Neural-network predictions for known or invented materials (not calculations):

When Na_i in sodium monouranate (Na2UO4) (I4/mmm, tetragonal) (growth conditions giving the lowest defect formation energy) is calculated with ML-r2SCAN with HSE06 band edges (remark: further charges may be stable), the defect formation energy of the 0 charge state for EF at the valence band edge is 0.77 eV.
When NbAu3 (I4/mmm) is calculated with ML-DFT (PBEsol), the volumetric mass density is 16.9 g/cm³.
When nickel metasilicate (NiSiO3) (R-3, rhombohedral) is calculated with ML-r2SCAN+U and HSE06, the summed IR intensity ΣI_IR is 4060 km/mol.
When cobalt orthotitanate (Co2TiO4) (Fd-3m, cubic) (300 K) is calculated with ML-r2SCAN+U, the coherence contribution to lattice thermal conductivity in percent is 3.6.
When VNiZn2 intermetallic (P4/mmm, tetragonal) is calculated with ML-DFT (r2SCAN), the atomisation energy per atom is 3.26 eV/atom.
We ran ML-r2SCAN+rVV10 on titanium rhodium iodide (TiRhI6) (P-31m, trigonal) and found that its average volume per atom is 35.7 Å³ per atom.
We ran ML-DFT (r2SCAN) on vanadium chromium molybdenum silicide (VCrMoSi) (F-43m, cubic) and found that its fractional change in magnetic moment per fractional change in volume is 3.30.
We ran ML-DFT (r2SCAN) on calcium nickel tantalum nitride (CaNiTaN) (P4/nmm, tetragonal) and found that its imaginary part of the interband dielectric function at 2 eV is 11.2.
We ran ML-DFT (r2SCAN) on lanthanum manganese carbide (La3MnC3) (Cmcm, orthorhombic) and found that its volumetric mass density is 6.43 g/cm³.
We ran ML-r2SCAN shifted to the HSE06 gap on cesium iron tantalum nitride (CsFeTaN3) (P-1, triclinic) and found that its threshold energy for direct absorption of 1 per micrometer is 2.34 eV.
When CsCO3 (C2/c, monoclinic) is calculated with ML-r2SCAN shifted to the HSE06 gap, the ideal solar conversion efficiency of a 0.5 micron thick PV cell without phonon-assisted absorption is 0.1 %.
We ran ML-DFT (r2SCAN) on yttrium zinc germanide (YZn5Ge) (P4/mmm, tetragonal) and found that its σ_abs/V for a small spherical nanoparticle in water at λ = 700–1350 nm is 4.42 μm²/μm³.